Machine-learned estimates follow: all values approximate what the named method would give, and none is a calculation or measurement. Some random noise has been added.

The surrogate HSE06 value of the defect-defect binding energy for the Ta-on-Ge substitution and Ba on a host lattice site in adjacent positions in the germanium lattice (remark: all defects neutral) is 2.4 eV.
The short answer is that the surrogate HSE06 pair dissociation energy (energy needed to split the neutral pair into isolated neutral defects) for monolayer WS2 in which a single S vacancy has captured an adsorbed F atom is 3.71 eV.
In the case of Te substituting for Ge at the junction of Ca5Si3 and Ge(001) (remark: an idealized interface), the segregation energy (dopant energy at the best interface site minus that inside the semiconductor) from surrogate r2SCAN is -2.3 eV.
The surrogate r2SCAN+rVV10 value of the work of separation (relaxed separated slabs minus the joined interface, per unit area, with the impurity on its preferred side) for litharge-type PbO(001) covered first with 5.3 atoms of Cl per square nanometre and then with Ru(0001) (remark: this method failed a lab check: a work of adhesion's change between two substrates) is 0.5 J/m2.
The value we adopt for the surrogate HSE06 binding energy (drop in energy from two distant neutral defects to one neutral pair) of SiGe with one Sb atom in place of a host Si atom sitting right next to an interstitial vanadium atom is 0.7 eV.
Evaluating the dopant segregation energy (best interface site relative to the semiconductor interior, negative if the interface is preferred) for the Co_i defect at the Ge(110) face beneath a layer of Sc (hcp) (remark: an idealized interface) with surrogate r2SCAN gives about -2.2 eV.
For a system consisting of the nearest-neighbour configuration of an interstitial H atom and Br substituting for Ge in SiGe, ordered as zinc blende (the real alloy is random), the surrogate HSE06 association energy (energy released on pairing, with all species neutral) is 2.13 eV.
This section concerns the Tl (hcp)/Si(001) interface with one Ga atom in place of a host Si atom (remark: an idealized interface), whose segregation energy in surrogate r2SCAN is -0.9 eV.
